Estimates, from a fitted model

Columns: ML-estimated band-gap energy [eV]; ML-estimated Young's modulus E [gigapascals]
Cu0.5Rb0.5InTe2 is 1.01 31
Be2GeS4 (space group R-3) is 3.12 100
In3K2LiSe6 (space group C2/c, #15) is 2.39 31
Ce3HfO8 is 3.03 220
Cu0.4Hg0.6O is 1.56 54
AsBa2BiSe5 is 1.20 49
CuIn3Na2Se6 is 1.66 36
NiO0.5S0.5 is 1.10 150
CuCl0.1C0.9SNI0.01 (space group R3m) is 3.79 39
CsSn0.9Ge0.1Br3 is 1.81 22
AsKS4Sn is 2.11 26
ClLa2O9V2 is 3.38 90
Ag0.8Bi2H21.2C8I8N2O is 1.47 13
NaNb0.9Sb0.1O3 (space group Pm-3m) is 3.34 170
Ge2B0.5Ho1.5Se5 is 1.38 54
Ge3H9N is 4.77 17
As2BIn is 1.01 110
In0.2Ga0.48As0.8P0.52 is 0.95 90
Lu2Se0.03Te2.97 is 1.09 58
GaP0.7Sb0.3 is 1.71 120
AgBaErSe3 is 2.12 67
Ag0.99Li0.01GaSe2 is 1.78 48
SrCe0.98Ho0.02O2.975 is 3.89 150
Ag2CsO2Se is 1.95 27